Machine-learning estimates for real and hypothetical materials (not first-principles results):

When C₁₁H₉N₃ [P1̄] is calculated with ML-r2SCAN+rVV10, the formation energy is 0.06 eV per atom.
We ran ML-r2SCAN+U on dysprosium nickel platinum oxide (DyNiPtO₄) [P1] and found that its formation energy is -1.96 eV per atom.
When Zr₅Mn₁₀Te₈Se₁₂ [I4/mmm] is calculated with ML-r2SCAN, the formation energy is -0.99 eV per atom.
When lanthanum rhodium boride (LaRhB) [P4/nmm] is calculated with ML-r2SCAN+rVV10, the formation energy is -0.64 eV per atom.